# Output of a DFT surrogate

When the (301) surface plane of YbNi2Ge2 (I4/mmm, No. 139) is calculated with ML-r2SCAN, the work function is 4.0 eV.
We ran ML-r2SCAN on K2SnTeO6 (R3, No. 146) and found that its formation energy is -1.7 eV/atom.
We ran ML-r²SCAN+rVV10 on the (100) surface plane of PtPb3In (P42/mnm, No. 136) and found that its work function is 4.0 eV.
We ran ML-r²SCAN+rVV10 on Ba2Au3Mg (Imm2) and found that its formation energy is -0.7 eV/atom.